Estimated by a model fitted to DFT

We ran ML-estimated HSE06 on Lu at a site normally held by Ga and an interstitial Cl atom side by side in β-Ga2O3 (C2/m) (remark: shallow levels aren't counted) and found that its transition level above valence band (+1/0) is 2.68 eV.

We ran estimated HSE06 on the Se_O-W_Hf complex in HfO2 (Pca21) (remark: shallow levels aren't counted) and found that its ε(-4/-6) − E_V is 5.88 eV.